Estimates, from a fitted model

Columns: ML-estimated heat of formation [eV per atom]; ML-estimated shear modulus μ [GPa]; ML-estimated CTE [10⁻⁶/K]
N<sub>7</sub>Cl<sub>5</sub>, 0.34 3.73 38.2
VAs<sub>4</sub>, -0.23 50 11.2
SeClO, -0.56 8.4 33.2
tantalum(V) iodide (TaI<sub>5</sub>), -0.47 7.1 31.1
AlNa<sub>3</sub>N<sub>2</sub>, -0.61 36.5 20.2
Al3TlAgH13, 0.05 11.7 21.1
BiCsBr<sub>4</sub>, -1.2 5.6 35.7
Sr<sub>6</sub>Si<sub>3</sub>Te<sub>2</sub>Br<sub>6</sub>O<sub>21</sub>, -2.3 27.5 18.4
Ti<sub>0.78</sub>In<sub>1.22</sub>, -0.26 52 14.2
Pd<sub>2</sub>GaSc<sub>3</sub>O<sub>10</sub>, -2.4 81 8.3
Ta<sub>0.11</sub>Mo<sub>0.89</sub>B<sub>2</sub>, -0.43 197 6.2
SP<sub>2</sub>, -0.21 9.6 18.5
Nb<sub>2</sub>CrS<sub>8</sub>, -0.9 21.7 12.7
Y<sub>5</sub>S<sub>3</sub>, -1.8 40.9 12.3
Nb<sub>2</sub>Ag<sub>5</sub>Se<sub>4</sub>Br<sub>9</sub>, -0.67 9.1 23.3
CaNaCl<sub>3</sub>, -2.5 12.5 30.2
Pd<sub>13</sub>Rb, -0.01 45.0 12.2
BeAsO<sub>5.335</sub>Ce<sub>0.165</sub>H<sub>4</sub>, -1.6 21.8 15.9
LiICl<sub>2</sub>O, -1.1 9.1 32.6
La<sub>2</sub>B<sub>5</sub>, -0.57 95 6.8
Cr2V, -0.01 88 7.2
MnZn2O4, -1.9 61 10.7
SiMo, -0.42 131 8.1
Cs<sub>3</sub>AgW<sub>2</sub>O<sub>8</sub>, -2.1 12.4 23.0